# Estimates from a network trained on simulations

crystal & space group & method & elastic modulus c$_{11}$ [GPa] \\
\hline
Pd9CuGa2 & P4/mmm & ML-r2SCAN & 202 \\
SrAu$_{2}$ZnGa & I$\bar{4}$m2 & ML-r2SCAN & 96 \\
BaCaRu2Si2 & P4mm & ML-r2SCAN & 147 \\
ZnRh$_{2}$Fe$_{4}$ & Fd$\bar{3}$m & ML-r²SCAN+rVV10 & 222 \\
BaLaMg$_{2}$Ru & P4/mmm & ML-r2SCAN & 94 \\
BaCAuN & Cmcm & ML-r²SCAN+rVV10 & 93 \\
Sc$_{2}$ZnGe$_{2}$ & P1 & ML-r2SCAN & 164 \\
YMg4Ni5 & P4/mmm & ML-r2SCAN & 125 \\
Sr$_{8}$Ba & I4/mmm & ML-r2SCAN & 20 \\
Y3La3SnZnGa & P-6 & ML-r2SCAN & 78 \\
Sc$_{4}$CuAl$_{12}$ & Pm & ML-r2SCAN & 176 \\
Zn$_{2}$CaAl$_{9}$ & R$\bar{3}$m & ML-r2SCAN & 113 \\
NaPrCr$_{2}$O$_{8}$ & P4/nnc & ML-r2SCAN & 89 \\
Sr$_{2}$NiBON & P3m1 & ML-r²SCAN+rVV10 & 182 \\
La3Pt2Si3 & Cmcm & ML-r2SCAN & 150 \\
Co$_{2}$Fe$_{3}$Cr(AsO$_{4}$)$_{6}$ & P1 & ML-r²SCAN+U & 187 \\